Estimated by a model fitted to DFT

formula, space group, case, theory, result
2H-MoS2, P6_3/mmc, La_Mo–Al_Mo, ML-estimated HSE06, binding energy (positive if they attract) (Al_Mo(-1) + La_Mo(+1) → Al_Mo–La_Mo(0)) 1.33 eV
β-Si3N4, -, C_Si–C_Si, surrogate HSE06, binding energy (positive if they attract) (between neutral defects) 0.48 eV
GaSb-I, -, Mn_i–Zn_Ga, ML-predicted HSE06, binding energy (positive if they attract) (Zn_Ga(-1) + Mn_i(0) → Zn_Ga–Mn_i(-1)) 0.18 eV
alpha-quartz GeO2, -, Y_Ge–Mg_Ge, ML-estimated HSE06, binding energy (positive if they attract) (Fermi level at the conduction band's bottom) -1.33 eV